# Properties predicted by machine learning for real and hypothetical materials

At the ML-r²SCAN+rVV10 with HSE06 band edges level, tetragonal Hf3Te2(001) on top of monoclinic Zn2V2O7(111) (remark: this method failed a lab check) shows an electron barrier height of 0.38 eV.
At the ML-r²SCAN+rVV10 with HSE06 band edges level, P42/mnm MoO2(100) on Cm LaGa3N4(010) [wurtzite (11-20)] (remark: this method failed a lab check) shows an electron barrier height of 1.15 eV.
According to ML-r²SCAN+rVV10 with HSE06 band edges, monoclinic Nb6C5(021) on top of NiSc2O4(100) [Imma] [spinel (110)] (remark: this method failed a lab check) has an electron barrier height of 1.61 eV.
At the ML-r²SCAN+rVV10 with HSE06 band edges level, I41md NbAs(103) on P63mc InN(11-20) (remark: this method failed a lab check) shows an electron barrier height of -0.80 eV.